Surrogate-model predictions

Compound  Space group  System  Theory  Remark  Result
diamond-cubic Ge  Fd-3m  Sn on Ge's site next to interstitial Fe  ML-predicted HSE06  shallow levels aren't counted  transition level above valence band (+1/0) 0.51 eV
monoclinic HfO2  P21/c  S on O's site next to interstitial Na  estimated HSE06  shallow levels aren't counted  transition level above valence band (+3/+1) 1.84 eV
β-N4Si3  P63/m  Ta–Be defect pair (Ta_Si–Be_i)  ML-estimated HSE06  shallow levels aren't counted  transition level above valence band (0/-1) 4.19 eV
monoclinic O2Zr  P21/c  Ca–Li defect pair (Ca_Zr–Li_Zr)  ML-estimated HSE06  shallow levels aren't counted  transition level above valence band (-3/-5) 2.41 eV
c-AsB  -  As–Cu defect pair (As_B–Cu_i)  ML-predicted HSE06  shallow levels aren't counted  transition level above valence band (+3/+2) 0.17 eV
cubic CeO2  -  Na–P defect pair (Na_Ce–P_Ce)  estimated HSE06  shallow levels aren't counted  transition level above valence band (+2/+1) 0.67 eV
alpha-quartz GeO2  -  Fe–Lu defect pair (Fe_Ge–Lu_Ge)  ML-predicted HSE06  shallow levels aren't counted  transition level above valence band (-1/-2) 4.1 eV
cubic SeZn  -  Te–N defect pair (Te_Se–N_i)  ML-estimated HSE06  shallow levels aren't counted  transition level above valence band (+1/0) 0.7 eV